## LaAl4Si3 (space group R-3)
ML-DFT-PBEsol results
incompressibility: 77 GPa

## Mn1 O6 Sr2 Zr1 (space group I4/m, no. 87)
ML-r2SCAN+U results
electron effective mass m*: 0.59 mₑ

## film of face-centered cubic Ag(100) on cubic BaF2(110)
ML-r2SCAN+rVV10 results
remark: this method failed a lab check
ideal work of separation: 0.40 J m⁻²

## Mg0.1875Zn0.8125O/In0.125Al0.3125Ga0.5625N on AlN(10−10)
ML-HSE06 + SOC results
remark: this method failed a lab check
electron barrier from the first layer into the second layer: 0.11 eV

## NaKZn4In2Te8 (space group P-42m)
ML-DFT-HSE06 results
predicted energy band gap: 1.64 eV

## RbLa3AsF15 (space group R-3)
ML-DFT-r2SCAN results
high-frequency dielectric constant ε∞ (r2SCAN): 2.40

## Y2O3 (space group P-3m1), Mn on Y's site
ML-DD-RSH-CAM results
remark: further charges may be stable
charge-state transition level (0/-1) referenced to the VBM: 2.58 eV

## Na5Sn6Te12 (space group P-3m1)
ML-r2SCAN+rVV10 results
heat of formation: -0.54 eV per atom

## Cu4 F1 Rh3 (space group Pm-3m, no. 221)
ML-DFT-PBEsol results
room-temperature resistivity: 16.2 μΩ·cm

## Mn7 O12 Sb1 V1 (space group R-3m, no. 166)
ML-r2SCAN+U results
predicted energy band gap: 1.35 eV

## F5 Ge1 K1 (space group C2/c, no. 15)
ML-DFT-HSE06 results
electronic part of the relative permittivity (εel): 1.87

## Ac2 B1 Cu2 N5 Sr2 (space group Pn-3m, no. 224)
ML-DFT-r2SCAN results
heat of formation: -0.93 eV per atom

## La3AuSiS7 (space group P63)
ML-DFT-r2SCAN results
shear modulus: 34.4 GPa

## O3 Sc2 (space group Ia-3, no. 206), O self-interstitial (O_i), Δμ at the growth limit of lowest defect ΔHf
ML-r2SCAN with HSE06 band edges results
remark: further charges may be stable
midgap formation energy: 1.11 eV

## I4/mmm XeF2(101) on Fm-3m LiI(100)
ML-r2SCAN+rVV10 with HSE06 band edges results
hole barrier from the film into the substrate: -2.42 eV

## NaCl-type HfO (211) surface, from the bulk band edges
ML-DFT-r2SCAN results
valence band maximum below the vacuum level: 3.79 eV